Estimated by a model fitted to DFT

Crystal & Functional & Remark & W_sep [J/m2] \\
\hline
Cu15Si4(100)/CaSe(100) interface & surrogate r²SCAN+rVV10 & this method failed a lab check: work of separation & 0.93 \\
I41/amd Sn(100) on I41/amd Mo2N(101) & surrogate r²SCAN+rVV10 & - & 3.24 \\
TlInS2(10-12)/TlBr(110) interface & surrogate r²SCAN+rVV10 & - & 0.43 \\
Pnma SrCaGe(001) on P63/mmc MnTe(10-12) & surrogate r²SCAN+rVV10 & - & 1.16 \\
ZrN(100)/Bi(01-12) interface & surrogate r²SCAN+rVV10 & - & 1.29 \\
CuTe(001)/Pd(111) interface & surrogate r²SCAN+rVV10 & - & 1.69 \\
Rb2PtS2(011)/LaOF(101) interface & surrogate r²SCAN+rVV10 & - & 0.39 \\
Fm-3m Au(100) on F-43m GaP(110) & surrogate r²SCAN+rVV10 & this method failed a lab check: work of separation & 1.52 \\
ZnTe(111)A/hexagonal BN(0001) interface & surrogate r²SCAN+rVV10 & - & 0.27 \\
InGaO3(0001)/ZnSnF6(01-12) interface & surrogate r²SCAN+rVV10 & - & 0.91 \\
LaRh2(100)/ZrMo2(100) interface & surrogate r²SCAN+rVV10 & - & 5.06 \\
BaAg2(112)/NiSi2(110) interface & surrogate r²SCAN+rVV10 & - & 1.68 \\
Im-3m Mo(111) on R-3m RbLaO2(10-14) & surrogate r²SCAN+rVV10 & this method failed a lab check: work of separation & 1.28 \\
ZrS3(001)/CaGe2O5(10-1) interface & surrogate r²SCAN+rVV10 & - & 0.34 \\
Fm-3m Cu(100) on Pm-3m SrTiO3(110) & surrogate r²SCAN+rVV10 & this method failed a lab check: work of separation & 1.06 \\
Sn(100)/TaN-terminated ε-Fe2N-structured Ta2N(11−21) & surrogate r²SCAN+rVV10 & this method has passed no lab check, and failed one on pairs that react & 2.39 \\
Nb4O5(201)/LaPb3(111) interface & surrogate r²SCAN+rVV10 & - & 1.46 \\
R-3c AlF3(10-11) on R-3m B(10-11) & surrogate r²SCAN+rVV10 & - & 2.3 \\
Pm-3m ThTe(111) on Fm-3m ScAs(100) & surrogate r²SCAN+rVV10 & - & 1.48 \\
Nb(110)/Ta5N6(0001) interface & surrogate r²SCAN+rVV10 & - & 2.45 \\
Ti(0001) on CaTiO3(100) (orthorhombic perovskite structure) & surrogate r²SCAN+rVV10 & this method failed a lab check: a work of adhesion's change between two substrates & 2.78 \\
I4/mcm Nb5Si3(100) on Fm-3m YN(100) & surrogate r²SCAN+rVV10 & this method failed a lab check: work of separation & 2.36 \\
Cu3Al(001)/Cr(100) interface & surrogate r²SCAN+rVV10 & - & 3.03 \\
La(001)/Ti-terminated 312 MAX-structured Ti3AlC2(0001) & surrogate r²SCAN+rVV10 & this method has passed no lab check, and failed one on pairs that react & 2.44 \\